Estimates, from a fitted model

Columns: ML-estimated Hill shear modulus [gigapascals]; ML-estimated highest zone-center phonon frequency [cm-1]; ML-estimated melting point T_m [kelvin]; ML-estimated total thermal conductivity [W m⁻¹ K⁻¹]
Mo2GeN = 120, 583, 1700, 19.5
Hg3W4Se6S5 = 21, 423, 1100, 1.43
Cs3FeF6 = 12, 484, 970, 1.07
Bi1.59Sb0.41Te3 = 19, 144, 860, 1.19
cubic perovskite RbCuF3 = 29, 451, 1100, 2.34
Ba5Ga9 = 23, 186, 1200, 4.21
Mn3C2 (Pnma) = 130, 685, 1700, 12.8
LiSbI2Cl8 = 5.5, 427, 390, 0.69
Rb3CrPb3Br12 = 6.6, 210, 730, 0.342
GdNi4Al = 63, 353, 1600, 18.7
ZrSb2ZnPd2 = 38, 221, 1300, 2.32
Sr2YAlTe5 = 18, 311, 1400, 0.74
Ba0.42Ni4Sb8.82Sn3.18 = 43, 214, 1000, 15.5
Cu0.243Mn2.187Fe0.47Ca0.12Ga1.98Ge3O12 = 65, 834, 1500, 3.49
BRh2 = 73, 521, 1600, 20.0
Al2(CoSi)3 = 90, 401, 1600, 48.2
DyC3Au3 = 35, 1210, 1300, 11.6
Li6Ca3Ce2Sb6 = 30, 340, 1400, 1.91
Zn2Si0.49Ge0.01Sn0.49Bi0.01 = 36, 265, 780, 13.1
SrKAs = 15, 163, 1400, 1.54
YbCr (Pnma) = 24, 202, 1100, 3.94
LuSi = 75, 353, 2100, 26.1
Cs6KBi4Cl19 = 7.6, 290, 900, 0.299
Pt0.95Se0.05 = 55, 200, 1800, 28.8